| compound | space group | theory | high-frequency dielectric constant |
|---|---|---|---|
| Cu2Ga2Te3S | C2, #5 | ML-HSEsol | 9.1 |
| BaCa2Ge3O9 | P-1, #2 | ML-HSE06 | 3.01 |